The numbers that follow are not calculations or measurements: all are machine-learned estimates of what the specified method would give. Some random noise has been added.

Property: incremental binding energy (separate cluster and interstitial minus the combined complex, all neutral); system: the complex formed when interstitial vanadium joins a cluster of four Ge substituted next to a vacancy in diamond cubic Si (Fd-3m); ML-predicted DFT-HSE06 value: 2.9 eV.
In this work, the binding energy (positive if they attract) (between neutral defects) for a defect pair of substitutional Mn on the Si site and substitutional Re on the Si site in zinc-blende Si<sub>0.5</sub>Ge<sub>0.5</sub> (ordered mixed crystal) at the ML-predicted DFT-HSE06 level is 0.5 eV.
Property: binding energy (neutral pair from neutral constituents, energy released on pairing); system: a nearest-neighbor As_Ge–Hf_i pair in zinc-blende SiGe (chemically ordered alloy); ML-predicted DFT-HSE06 value: 0.69 eV.
Entry for the defect in Si made by adding Ta at an interstitial site to the dopant-decorated vacancy S2V: ML-predicted DFT-HSE06 sequential binding energy (energy with which the preformed neutral cluster holds one further neutral interstitial) = about 2.36 eV.
The short answer is that the ML-predicted DFT-HSE06 E_b (> 0 is attractive) for neutral pair from neutral constituents for a La_Si-Bᵢ pair in diamond cubic Si (Fd3̄m, no. 227) is about 3.4 eV.
The ML-predicted DFT-HSE06 result for the Eb (> 0 is attractive) for neutral defects of vanadium on Ge's site next to interstitial O in diamond-cubic Ge (Fd-3m) is 2.4 eV.
The ML-predicted DFT-HSE06 number for the binding energy (positive if they attract) (between neutral defects) of interstitial H paired with interstitial Li (H_i–Li_i) in zinc-blende SiGe (ordered mixed crystal) is about 0.3 eV.
Evaluating the E_bind (energy released on pairing) for neutral defects for an interstitial lithium atom paired with an interstitial nickel atom in germanium with ML-predicted DFT-HSE06 gives about 0.5 eV.
Modelling the Be-Mg pair (Be(Ge)–Mg(Si)) in zinc-blende Si0.5Ge0.5 (F-43m, an ordered alloy) with ML-predicted DFT-HSE06, one finds that the pairing energy (neutral defects, positive if bound) is about 1.4 eV.
For the total association energy (energy released when the vacancy and all dopants come together, all species neutral) of a cluster of two Ga and one Al substituted next to a vacancy in germanium (Ge), ML-predicted DFT-HSE06 yields 1.7 eV.
Within the ML-predicted DFT-HSE06 approximation, the association energy (positive = bound) for neutral defects for Be on Si's site next to Zr on Si's site in diamond cubic Si (Fd-3m) takes the value about 1.46 eV.
In the case of an interstitial O atom trapped by the AsV cluster in Si, the capture energy (drop in energy on adding one neutral interstitial to the neutral cluster) from ML-predicted DFT-HSE06 is about 2.33 eV.
We consider the complex formed when a single Nb interstitial joins a vacant site bordered by two Ga in substitutional positions in α-germanium, for which the ML-predicted DFT-HSE06 capture energy (drop in energy on adding one neutral interstitial to the neutral cluster) is about 2.70 eV.
For the defect in diamond cubic Si made by adding an extra Au atom between lattice sites to a cluster of three Sn substituted next to a vacancy, ML-predicted DFT-HSE06 gives the incremental binding energy (separate cluster and interstitial minus the combined complex, all neutral) as about 3.5 eV.
This section concerns the Fe_i defect trapped by a cluster of three Se substituted next to a vacancy in Ge, whose interstitial trapping energy (energy before capture minus energy after, neutral charge states throughout) in ML-predicted DFT-HSE06 is 2.0 eV.
For P on Ge's site next to interstitial vanadium in diamond-cubic Ge (Fd-3m), the pair binding energy (energy released on pairing) for neutral pair from neutral constituents at the ML-predicted DFT-HSE06 level of theory is 0.67 eV.
